Estimated by a model fitted to DFT

ML-predicted r²SCAN+rVV10 predicts that Au(111) deposited on YB-terminated YB2(11−21) (remark: this method has passed no lab check, and failed one on pairs that react) has an interfacial cleavage energy of 2.48 J/m².

ML-predicted r²SCAN+rVV10 predicts that Im-3m Ta(110) on Pnma LaScO3(100) (remark: this method failed a lab check: work of separation) has a work of separation (WoS) of 2.12 J/m².